Machine-learning estimates, not calculations

| Compound | Functional | Remark | Work of separation W_sep [J m⁻²] |
|---|---|---|---|
| Fm-3m ThP(100) on Fm-3m PbS(100) | ML-estimated r2SCAN+rVV10 | this method failed a lab check: work of separation | 1.47 |
| Pmn21 Te2SO7(010) on I-42d CuInTe2(001) | ML-estimated r2SCAN+rVV10 | - | 0.36 |
| Sb(0001) on Li3PO4(110) (lithiophosphate structure) | ML-estimated r2SCAN+rVV10 | this method failed a lab check: a work of adhesion's change between two substrates | 0.24 |
| FeAl3Si2 (001) (Pbcn) on top of barium calcium tungstate (110) (I4/m) | ML-estimated r2SCAN+rVV10 | this method failed a lab check: work of separation | 2.41 |
| Pa-3 ZnSe2(100) on Pm-3m SrTiO3(100) | ML-estimated r2SCAN+rVV10 | - | 0.48 |
| AlO2H (100) (Pnma) on top of lead fluoride (111) (Fm-3m) | ML-estimated r2SCAN+rVV10 | - | 0.65 |
| calcium (111)/barium tungstate (001) stack | ML-estimated r2SCAN+rVV10 | this method failed a lab check: a work of adhesion's change between two substrates | 0.92 |
| tantalum diarsenide (10-1) (C2/m) on top of titanium silicon carbide (0001) (P63/mmc) | ML-estimated r2SCAN+rVV10 | - | 3.42 |
| CaAg (001) (Cmcm) on top of dinickel silicide (001) (Pnma) | ML-estimated r2SCAN+rVV10 | - | 2.45 |
| FeCo (110) (Pm-3m) on top of RbErS2 (10-14) (R-3m) | ML-estimated r2SCAN+rVV10 | this method failed a lab check: work of separation | 1.46 |
| Pm-3m PdCu3(100) on Pm-3m Pd3Sn(100) | ML-estimated r2SCAN+rVV10 | - | 3.67 |
| LaNi2 (100) (Fd-3m) on top of tantalum carbide (100) (Fm-3m) | ML-estimated r2SCAN+rVV10 | - | 2.55 |
| LaMg (110) (Pm-3m) on top of cobalt digermanide (201) (Cmce) | ML-estimated r2SCAN+rVV10 | - | 2.6 |
| CuZn (110)/Mo-terminated trimolybdenum silicide (110) stack | ML-estimated r2SCAN+rVV10 | this method has passed no lab check, and failed one on pairs that react | 4.1 |
| copper gallium sulfide (110) (I-42d) on top of RbLuSe2 (10-14) (R-3m) | ML-estimated r2SCAN+rVV10 | - | 0.49 |
| zinc (0001)/molybdenum dioxide (−101) stack | ML-estimated r2SCAN+rVV10 | this method has passed no lab check, and failed one on pairs that react | 0.77 |
| hafnium dodecaboride (100) (Fm-3m) on top of zirconium carbide (100) (Fm-3m) | ML-estimated r2SCAN+rVV10 | - | 3.17 |
| Zr3O (11-23) (R-3c) on top of CuAu (101) (P4/mmm) | ML-estimated r2SCAN+rVV10 | - | 3.41 |
| Ag(001) on WSi-ended W5Si3(110) (W5Si3 structure) | ML-estimated r2SCAN+rVV10 | this method has passed no lab check, and failed one on pairs that react | 2.77 |
| scandium arsenide (100) (Fm-3m) on top of lithium bromide (100) (Fm-3m) | ML-estimated r2SCAN+rVV10 | this method failed a lab check: work of separation | 0.8 |
| niobium monoxide (100) (Pm-3m) on top of nickel oxide (100) (Fm-3m) | ML-estimated r2SCAN+rVV10 | this method failed a lab check: work of separation | 2.84 |
| Sb(0001) on V-ended V2AlC(0001) (211 MAX structure) | ML-estimated r2SCAN+rVV10 | this method has passed no lab check, and failed one on pairs that react | 2.22 |
| P63/mmc Zr(10-10) on P-31c Ti3O(10-10) | ML-estimated r2SCAN+rVV10 | - | 3.87 |
| Pnma Cr3C2(001) on Pm-3m BaZrO3(110) | ML-estimated r2SCAN+rVV10 | this method failed a lab check: work of separation | 1.8 |
| dimolybdenum boride (001) (I4/mcm) on top of Zr3Te (100) (I-4) | ML-estimated r2SCAN+rVV10 | - | 3.77 |
| copper (111) (Fm-3m) on top of PrCuS2 (001) (P21/c) | ML-estimated r2SCAN+rVV10 | this method failed a lab check: work of separation | 1.25 |
| zinc (0001) (P63/mmc) on top of potassium bromide (100) (Fm-3m) | ML-estimated r2SCAN+rVV10 | this method failed a lab check: work of separation | 0.31 |
| bismuth (0001) (R-3m) on top of CoSn (0001) (P6/mmm) | ML-estimated r2SCAN+rVV10 | - | 1.4 |
| chromium triiodide (0001) (R-3) on top of indium monoselenide (0001) (R3m) | ML-estimated r2SCAN+rVV10 | - | 0.25 |
| HZO (001) (P-1) [baddeleyite (001)] on top of yttrium orthoaluminate (100) (Pnma) | ML-estimated r2SCAN+rVV10 | - | 2.26 |
| Ti6O (0001) (P-31c) on top of copper gallium diselenide (101) (I-42d) | ML-estimated r2SCAN+rVV10 | this method failed a lab check: work of separation | 2.69 |
| LuMg (100) (Pm-3m) on top of PdCu3 (110) (Pm-3m) | ML-estimated r2SCAN+rVV10 | - | 3.77 |